Ga2BiP in P-4m2 by ML-r²SCAN+rVV10 → formation energy -0.14 eV/atom